Estimated by a model fitted to DFT

When Y₂C₃(100) (I4̄3d) covered by Ti₃InN(100) (Pm3̄m) is calculated with ML-r2SCAN+rVV10, the work of separation is 3.2 J/m2. We ran ML-r2SCAN+rVV10 on P63/mmc Nb2AlC(0001) on C2/m Zn2V2O7(110) (remark: this method failed a lab check: work of separation) and found that its work of separation is 3.5 J/m2.